Ga and Nd on each other's sites in NdGaO3 (space group P63/mcm) (charge: 0) was studied in ML-DFT (r2SCAN), where its formation energy of a pair of neighbouring anti-site defects equals 3.63 eV.
Within ML-DFT (r2SCAN), amorphous La52Ti27Y21 oxide (remark: a learned potential made the glass) is found to have a zero-frequency dielectric constant of 23.2.
an AlPt₂Ga(101̄2) slab (space group P6₃/mmc) was studied in ML-RPBE, where its S adsorption energy (RPBE) equals -0.91 eV.
Within ML-r²SCAN+rVV10, zirconia(101) (tetragonal zirconia structure) covered by tin(100) (remark: this method failed a lab check) is found to have a W_sep of 0.51 J/m².